Estimates, from a fitted model

Columns: ML-estimated room-temperature thermal conductivity [W/(m K)]; ML-estimated incompressibility [gigapascals]
BrMoO4Tb | 2.72 63
Dy5.7Zn0.3FeSb2 | 1.30 65
CdCl3Li | 1.11 26.4
GeLi2Te3 | 1.63 22.9
AlKO8W2 | 2.72 42.0
Cd2Si | 7.4 63
Cs2HfO3 | 1.23 52
CrMnPSe4 (#74) | 2.59 39.1
Cs4ErSb3Se8 | 0.440 19.5
Ba4O10Zr3 | 2.79 137
Eu4Lu2Te9 | 1.81 42.2
BiO6ScSr2 | 3.21 139
Li6O11PbTe2 | 2.18 80
O3Rb2Se | 1.01 22.7
Pb0.88Sn0.12S | 0.95 49.2
In5O12Y3 | 7.3 163
Cu0.9Ca0.1GeO3 | 5.7 175
In0.2Ga0.8Cu0.45Ag0.5Te2 | 1.53 43.3
Ge3Mg3N7Sc | 8.3 148
HfSbIr | 7.5 170
CeSe8Sn2Y3 | 0.83 56
Cr2OPt | 10.8 212
AlGeTe3 | 1.05 34.0
BaN2Zn2 (#164) | 3.84 95
HTl | 19.9 19.0
CuSb2 | 26.1 71
GaAs0.9Sb0.1 (#216) | 13.7 72
Ba5Eu15H4O22 | 1.81 89
Cs2Co4Ni5S12 | 2.97 37.1
CuBi6S9 | 0.73 47.5
Mn2Si | 9.2 153
STe | 1.91 17.0